Surrogate-model predictions

1. zinc-blende SiGe [F-43m], P on Ge's site next to interstitial vanadium (V, which isn't a vacancy), an ordered alloy: ML-HSE06 association energy (energy cost of separating the pair) for n-type limit, EF = Ec 0.54 eV
2. tetragonal SrTiO3 [I4/mcm], Al on Sr's site next to Ga on Sr's site: ML-estimated HSE06 association energy (energy cost of separating the pair) for Al_Sr• + Ga_Sr′ ⇌ (Al_Sr-Ga_Sr)× 0.16 eV